Surrogate-model predictions

[ML-HSE06] 4H-carborundum, zinc at the silicon position next to platinum at the carbon position (ZnSi–PtC): binding energy E_b (> 0 is attractive) for (Pt_{C}–Zn_{Si})⁺³ formed from Pt_{C}⁺³ + Zn_{Si}⁰ = 3.4 eV
[ML-HSE06] monoclinic hafnium dioxide, native hafnium interstitial next to tungsten at the hafnium position (Hfᵢ–W_{Hf}) (remark: shallow levels aren't counted): charge-state transition level (+4/+3) under the CBM = 2.69 eV
[ML-estimated HSE06] alpha-Al2O3 (R-3c), Sb on Al's site next to interstitial N: binding energy E_b (> 0 is attractive) for (Sb_{Al}–Nᵢ)⁺² formed from Sb_{Al}⁺² + Nᵢ⁰ = 0.19 eV
[ML-r2SCAN] ZrO₂ (zirconium oxide) (P2₁/c, No. 14), migration of the boron interstitial, monoclinic, charge state +1: migration barrier = 1.23 eV